At the ML-DFT (r2SCAN) level, monoclinic Na₅SbO₅ (#15) shows a refractive index anisotropy (Δn) of 0.05. According to ML-DFT (r2SCAN), tetragonal LiTaAl₂In₂ (#111) has a g(E_F) of 0.25 per eV per atom. According to ML-r2SCAN+rVV10 shifted to the HSE06 gap, trigonal CsScSrAt₆ (#149) has a 589 nm birefringence of 0.022. At the ML-DFT (r2SCAN) level, tetragonal ScRh₂Si₂ (#139) shows an ω_p,min of 4.0 eV. According to ML-r2SCAN+U, perovskite TbCrO₃ has a lower limit of lattice thermal conductivity of 1.6 W/mK. According to ML-DFT (r2SCAN), trigonal Ba₃SrEu₂Np₂O₁₂ (#164) has an atomic volume of 17 Å3/atom. According to ML-r2SCAN+rVV10 shifted to the HSE06 gap, trigonal FrMgInCl₆ (#163) has an index of refraction for c-polarized light (589 nm) of 1.7. According to ML-DFT (r2SCAN), tetragonal La₂Cu₃ZnP₄ (#115) has a lightness (L*) of 75. At the ML-r2SCAN+rVV10 with HSE06 band edges level, the R3̄m TlBiTe₂(0001)/R3m InSe(0001) interface shows a conduction band step from InSe to TlBiTe₂ of 0.3 eV. At the ML-r2SCAN+rVV10 level, C6H10N8O8Ca3 (P21/c) shows a universal elastic anisotropy index of 1.7. According to ML-DFT (r2SCAN), CoZnIn (Pmma) has a Re(ε) at 633 nm of 1. According to ML-DFT (r2SCAN), Cd2CuO3 (Imm2) has a Debye temperature from the mean phonon frequency of 519 K. According to ML-DFT (r2SCAN), tetragonal Zn₂PtO₄ (#91) (at a temperature of 300 K) has a median relaxation time of heat-carrying phonons of 74 ps. According to ML-DFT (r2SCAN), orthorhombic TbZnSn (#62) has a universal elastic anisotropy index of 0.4. According to ML-r2SCAN+U, trigonal MnSiTeO₆ (#163) (at a temperature of 300 K) has a phonon frequency at which cumulative κ_lat reaches 50% of the total of 84 cm-1. According to ML-r2SCAN+U, orthorhombic Na₂CuO₂ (#71) has a valence-band Fröhlich constant of 4. At the ML-DFT (r2SCAN) level, cubic K₃SbO₃ (#217) (at a temperature of 300 K) shows a lattice thermal conductivity of a polycrystal with 100 nm grains of 1.0 W/mK. According to ML-DFT (r2SCAN), rhombohedral Hf₅B₂CTe₂ (#166) has a B of 133 GPa. At the ML-DFT (r2SCAN) level, V_N⁰ in orthorhombic Li₇Ba₂NiN₄ (#44) (N-rich) shows an unrelaxed formation energy E_f of 2.8 eV. At the ML-DFT (r2SCAN) level, Mn(TeO3)2 (P4212) (at 300 K) shows a median v_g of heat-carrying phonons of 2.2 km/s. According to ML-DFT (r2SCAN), tetragonal Ra₂GeO₄ (#139) has an electron effective mass in the ab plane of 0.3 m₀. According to ML-r2SCAN+U, CrTiO2N (Cc) has a separation between the lowest conduction band and the next one of the same spin of 0.1 eV. At the ML-DFT (r2SCAN) level, LiCu2Sn2 (I4/mmm) shows a bulk resistivity × electron mean free path of 12 ×10⁻¹⁶ Ω m². At the ML-r2SCAN+rVV10 and r2SCAN level, tetragonal Ba₂Se₃ (#109) shows a max. thickness-mode k² of 5.6 %.